Within ML-HSE06, the point defect Te_I in ReI3 (P2_1/m) (remark: further charges may be stable) is found to have a charge-state transition level (0/-1) referenced to the VBM of 1.00 eV.

Within ML-DD-RSH-CAM, the point defect F_S in Pt3P2S8 (P-3m1) (remark: further charges may be stable) is found to have a charge-state transition level (0/-1) referenced to the VBM of 2.52 eV.

Within ML-r²SCAN with HSE06 band edges, a holmium substitutional on sodium in monoclinic Al2 Li1 Na1 O4 (No. 10) (remark: further charges may be stable; 4f levels left out) is found to have a charge-state transition level (0/-1) referenced to the VBM of 6.92 eV.

The point defect Mg_La in Ag2La2O2TeSe (P4mm) was studied in ML-r²SCAN with HSE06 band edges (remark: further charges may be stable), where its charge-state transition level (0/-1) referenced to the VBM equals 0.00 eV.

Si on Sb's site in BiSb3Te6 (R-3m) was studied in ML-r²SCAN+rVV10 with HSE06 band edges (remark: further charges may be stable), where its charge-state transition level (0/-1) referenced to the VBM equals 0.05 eV.

Within ML-HSE06, Al on Ta's site in Al3TaO7 (P-1) (remark: further charges may be stable) is found to have a charge-state transition level (0/-1) referenced to the VBM of 1.05 eV.

Within ML-HSE06, Ba vacancy in NaBa3SbO6 (R-3c) (remark: further charges may be stable) is found to have a charge-state transition level (0/-1) referenced to the VBM of 0.78 eV.

The point defect N_O in Al2MgO4 (Fd-3m) was studied in ML-r²SCAN with HSE06 band edges (remark: further charges may be stable), where its charge-state transition level (0/-1) referenced to the VBM equals 2.87 eV.

Within ML-r²SCAN with HSE06 band edges, the point defect N_Al in ordered Sc0.5Al0.5N (Pmc2_1) (remark: further charges may be stable) is found to have a charge-state transition level (0/-1) referenced to the VBM of 2.43 eV.

Within ML-HSE06, the point defect Rb_In in InRbO2 (R-3m) (remark: further charges may be stable) is found to have a charge-state transition level (0/-1) referenced to the VBM of 1.00 eV.

Within ML-HSE06, Li on Mg's site in CdMg3Se4 (P-43m) (remark: further charges may be stable) is found to have a charge-state transition level (0/-1) referenced to the VBM of 0.64 eV.

N on O's site in Y2SiO5 (Pnma) was studied in ML-HSE06 (remark: further charges may be stable), where its charge-state transition level (0/-1) referenced to the VBM equals 2.37 eV.

Within ML-r²SCAN+rVV10 with HSE06 band edges, the point defect Cd_S in CdS (F-43m) (remark: further charges may be stable) is found to have a charge-state transition level (0/-1) referenced to the VBM of 2.39 eV.

Within ML-HSE06, the point defect F_S in BS (R-3m) (remark: further charges may be stable) is found to have a charge-state transition level (0/-1) referenced to the VBM of 2.04 eV.

The point defect Ge_As in KAsF6 (R-3m) was studied in ML-r²SCAN with HSE06 band edges (remark: further charges may be stable), where its charge-state transition level (0/-1) referenced to the VBM equals 3.45 eV.

Within ML-HSE06, the point defect Cu_Ca in CuCaN (P6_3/mmc) (remark: further charges may be stable) is found to have a charge-state transition level (0/-1) referenced to the VBM of 0.09 eV.

The point defect Fe_In in Sn2InBi3Se8 (C2/m) was studied in ML-r²SCAN+rVV10 with HSE06 band edges (remark: further charges may be stable), where its charge-state transition level (0/-1) referenced to the VBM equals 0.24 eV.

Gd on Ca's site in Ca3P2 (R-3c) was studied in ML-r²SCAN+rVV10 with HSE06 band edges (remark: further charges may be stable; 4f levels left out), where its charge-state transition level (0/-1) referenced to the VBM equals 2.15 eV.

N on Te's site in Te (R-3) was studied in ML-HSE06 (remark: further charges may be stable), where its charge-state transition level (0/-1) referenced to the VBM equals 0.02 eV.

The point defect V_Ag in GaAgTe2 (I-42d) was studied in ML-HSE06 (remark: further charges may be stable), where its charge-state transition level (0/-1) referenced to the VBM equals 0.04 eV.

Fr vacancy in FrLiLaNbO5 (P4/nmm) was studied in ML-r²SCAN with HSE06 band edges (remark: further charges may be stable), where its charge-state transition level (0/-1) referenced to the VBM equals 1.00 eV.

Se vacancy in LaSeS (Pnma) was studied in ML-r²SCAN with HSE06 band edges (remark: further charges may be stable), where its charge-state transition level (0/-1) referenced to the VBM equals 0.51 eV.

The point defect O_i in Sb6H14C15S7O8 (P2_12_12) was studied in ML-HSE06 (remark: further charges may be stable), where its charge-state transition level (0/-1) referenced to the VBM equals 1.79 eV.

The point defect N_Te in TeO2 (C2/c) was studied in ML-DD-RSH-CAM (remark: further charges may be stable), where its charge-state transition level (0/-1) referenced to the VBM equals 1.63 eV.